Surrogate-model predictions

Within ML-r2SCAN+rVV10, Pm3̄m Ti₃AlN(100) deposited on Cmcm AgCuS(010) (remark: this method failed a lab check: work of separation) is found to have a W_sep of 2.59 J/m².
Within ML-r2SCAN+rVV10, P3̄m1 HfTe₂(0001) deposited on Cmcm CaAg(010) is found to have a W_sep of 1.03 J/m².
Within ML-r2SCAN+rVV10, Pnma MoGe₂(001) deposited on Cmcm YGe₃(001) is found to have a W_sep of 2.37 J/m².
P6₃/mmc Ru(101̄0) deposited on Fm3̄m GeTe(111) was studied in ML-r2SCAN+rVV10 (remark: this method failed a lab check: work of separation), where its W_sep equals 2.61 J/m².
Within ML-r2SCAN+rVV10, P63mc BeO(11-20) on Pn-3m Ag2O(110) is found to have a W_sep of 1.08 J/m².
I4/m Ti₄O₅(100) deposited on C2/m BiSe₂(101̄) was studied in ML-r2SCAN+rVV10 (remark: this method failed a lab check: work of separation), where its W_sep equals 2.27 J/m².
CoO-terminated PtCoO₂(011̄1) (delafossite structure) covered by Be(0001) was studied in ML-r2SCAN+rVV10 (remark: this method has passed no lab check, and failed one on pairs that react), where its W_sep equals 2.53 J/m².
Within ML-r2SCAN+rVV10, Fm-3m YH2(110) on Fd-3m LaRh2(111) is found to have a W_sep of 2 J/m².
I41/amd Mo2N(101) on Pm-3m ScPt(110) was studied in ML-r2SCAN+rVV10, where its W_sep equals 3.47 J/m².
I4̄2m V₃S(100) deposited on P4/nmm SrHCl(001) was studied in ML-r2SCAN+rVV10 (remark: this method failed a lab check: work of separation), where its W_sep equals 0.77 J/m².
P2₁/c Pt₅Se₄(001) deposited on Pnma Sb₂Se₃(100) was studied in ML-r2SCAN+rVV10 (remark: this method failed a lab check: work of separation), where its W_sep equals 0.48 J/m².
Fm-3m InTe(111) on Fm-3m YH2(110) was studied in ML-r2SCAN+rVV10, where its W_sep equals 1.48 J/m².
P6̄2m Pd₂Si(101̄0) deposited on F4̄3m ScPtSb(110) was studied in ML-r2SCAN+rVV10 (remark: this method failed a lab check: work of separation), where its W_sep equals 2.58 J/m².
Within ML-r2SCAN+rVV10, Cmmm BiTi8O7(010) on P63/mmc SrAgP(0001) (remark: this method failed a lab check: work of separation) is found to have a W_sep of 1.35 J/m².
P3̄m1 Co₂AlSi₂(112̄0) deposited on Im3̄m W(110) was studied in ML-r2SCAN+rVV10, where its W_sep equals 4.77 J/m².
Within ML-r2SCAN+rVV10, Pnma Ir₃Si₄(100) deposited on P6/mmm LaGa₂(101̄2) is found to have a W_sep of 2.58 J/m².
Within ML-r2SCAN+rVV10, P3̄m1 BaMg₂Sb₂(0001) deposited on Pm3̄m TlBr(100) is found to have a W_sep of 0.39 J/m².
Within ML-r2SCAN+rVV10, Pnma PtSi(100) deposited on Im3̄m Na(110) is found to have a W_sep of 1.64 J/m².
Within ML-r2SCAN+rVV10, Pa3̄ CuS₂(110) deposited on Fm3̄m Pd(110) is found to have a W_sep of 2.76 J/m².
Within ML-r2SCAN+rVV10, CdF₂(111) (fluorite structure) covered by Ta(110) (remark: this method failed a lab check: a work of adhesion's change between two substrates) is found to have a W_sep of 2.04 J/m².
Within ML-r2SCAN+rVV10, Pm3̄n V₃Ge(100) deposited on P3̄m1 Co₂AlSi₂(112̄0) is found to have a W_sep of 3.49 J/m².
Pmmn CuTe(001) deposited on I4/mmm CaO₂(001) was studied in ML-r2SCAN+rVV10 (remark: this method failed a lab check: work of separation), where its W_sep equals 0.33 J/m².
P2₁/m HfSe₃(101) deposited on Pna2₁ CdP₂(100) was studied in ML-r2SCAN+rVV10, where its W_sep equals 0.42 J/m².
Within ML-r2SCAN+rVV10, Pnma TiB(101) deposited on Pm3̄m VTc(110) is found to have a W_sep of 4.72 J/m².